# Approximate values from a learned model for possibly hypothetical materials (not calculations)

Formula & Functional & Remark & n-type SBH [eV] \\
\hline
ML MoTe$_{2}$ contacted by PdTe$_{2}$ & ML-r²SCAN+rVV10 with HSE06 band edges & this method failed a lab check & 0.84 \\
monolayer MoSSe (Se side down) on RhTe2 & ML-r²SCAN+rVV10 with HSE06 band edges & this method failed a lab check & 1.19 \\
ML GeS contacted by In(001) & ML-r²SCAN+rVV10 with HSE06 band edges & this method failed a lab check & 0.85 \\
monolayer phosphorene on TaSe2 & ML-r²SCAN+rVV10 with HSE06 band edges & this method failed a lab check & 1.33 \\
ML ZrNCl contacted by Co(0001) & ML-r²SCAN+rVV10 with HSE06 band edges & this method failed a lab check & 0.24 \\
ML WSSe (S side down) contacted by Ir(110) & ML-r²SCAN+rVV10 with HSE06 band edges & this method failed a lab check & 0.78 \\
ML phosphorene contacted by Td-MoTe$_{2}$ & ML-r²SCAN+rVV10 with HSE06 band edges & this method failed a lab check & 0.93 \\
monolayer InSe on Ir(100) & ML-r²SCAN+rVV10 with HSE06 band edges & this method failed a lab check & 0.75 \\